Surrogate-model predictions

Task: estimate the ML-estimated r²SCAN+rVV10 result for TaNi2(001) [I4/mmm] on a PbSe(111) [Fm-3m] substrate (remark: this method failed a lab check: work of separation).
Answer: work of separation 1.43 J/m²

Q: What does ML-estimated r²SCAN+rVV10 give for Mo2N(001) [I41/amd] on a Bi2Se3(0001) [R-3m] substrate (remark: this method failed a lab check: work of separation)?
A: The work of separation is 1.36 J/m².

Task: estimate the ML-estimated r²SCAN+rVV10 result for LuIr2(111) [Fd-3m] on a Ti6O(0001) [P-31c] substrate.
Answer: work of separation 6.21 J/m²

Q: What does ML-estimated r²SCAN+rVV10 give for PtSi(101) [Pnma] on a SbI3(01-12) [R-3] substrate (remark: this method failed a lab check: work of separation)?
A: The work of separation is 1.01 J/m².